A fitted model's guesses for possibly hypothetical materials:

ML-HSE06 hybrid DFT run on CeScO3 (Pnma) finished: estimated Eg = 3.8 eV
ML-r2SCAN meta-GGA run on hexagonal Y3Mg3Pd2Au (P-62m, No. 189) finished: plasma frequency ωp = 3.6 eV
an ML model of an optimally tuned hybrid with spin-orbit coupling run on monoclinic MgAsF5 (P2_1/c, No. 14) finished: estimated Eg = 9.1 eV
ML-r2SCAN meta-GGA run on tetragonal CaSi2SbOs (I4mm, No. 107), neutral calcium vacancy, under calcium-rich conditions finished: formation energy = 3.4 eV
ML-r²SCAN+U and HSE06 run on HfCdHgWO6 (C2) finished: total (electronic + ionic) dielectric constant = 29
ML-r2SCAN meta-GGA run on Cu2GeSnS4 (Pmn21), Cu and Ge on each other's sites, charge: 0 finished: close anti-site pair energy = 1.1 eV
ML-r²SCAN+rVV10 with HSE06 band edges run on rhombohedral ZnAl2S4 (R3, No. 146), sulfur-on-aluminum antisite defect (remark: further charges may be stable) finished: (+/0) defect level above the top of the valence band = 1.1 eV
ML-r²SCAN+rVV10 run on orthorhombic CsF·2H2O (Pmc2_1, No. 26) (remark: without LO-TO splitting) finished: highest Γ-point phonon frequency = 3611 cm-1
ML-r²SCAN+rVV10 run on tetragonal Fr2TiI6 (P-4m2, No. 115) finished: valence-band hole effective mass = 1.1 m0
ML-HSE06 hybrid DFT run on monoclinic C6H16CdFe2O11 (C2/c, No. 15) finished: estimated Eg = 3.7 eV
ML-r²SCAN+rVV10 run on orthorhombic La2AuSi3 (C222_1, No. 20), neutral lanthanum vacancy, under lanthanum-rich conditions finished: formation energy = 4.6 eV
ML-r²SCAN+rVV10 run on Sr3BiSe3 (R3c) finished: ΔEf = -1.9 eV atom⁻¹